Formula, Space group, Method, Result
RbTiO(NO3)3, "P2_1/c, monoclinic", ML-DFT (r2SCAN), effective hole mass 26.1 m₀
Rb2WSe2S, "C2/m, monoclinic", ML-r²SCAN+rVV10, effective hole mass 2.24 m₀
Ba2Zn(AsO4)2·2H2O, "P2_1/c, monoclinic", ML-DFT (r2SCAN), effective hole mass 7.0 m₀
C14F17NO, "P-1, triclinic", ML-r²SCAN+rVV10, effective hole mass 11.4 m₀
C9H16TbI2O7, "P-1, triclinic", ML-r²SCAN+rVV10, effective hole mass 6.6 m₀
Cr21Mo7H30O8F6, "P-1, triclinic", ML-r²SCAN+rVV10, effective hole mass 11.9 m₀
MnPtO4, "C2/m, monoclinic", ML-r²SCAN+U+rVV10, direction-averaged hole mass 3.02 m₀
BiVO3, "R3c, rhombohedral", ML-DFT (r2SCAN), effective hole mass 3.21 m₀
RbTaNb2O8, "C2/c, monoclinic", ML-r²SCAN+rVV10, effective hole mass 5.3 m₀
LiSr4CeCd4P7, R3m, ML-r²SCAN+rVV10, effective hole mass 0.71 m₀
Sc4Po3Te6S3, "P2_12_12_1, orthorhombic", ML-r²SCAN+rVV10, effective hole mass 0.51 m₀
Ca3SiS3O14, "P1, triclinic", ML-DFT (r2SCAN), effective hole mass 12.9 m₀
LiAsF6, "R-3, rhombohedral", ML-DFT (r2SCAN), effective hole mass 18.1 m₀
Co2AuI7, P-1, ML-r²SCAN+rVV10, effective hole mass 1.92 m₀
LiMoF7, "P2_13, cubic", ML-r²SCAN+U, effective hole mass 30.8 m₀
Li3TiP3S8, "C2/c, monoclinic", ML-DFT (r2SCAN), effective hole mass 1.65 m₀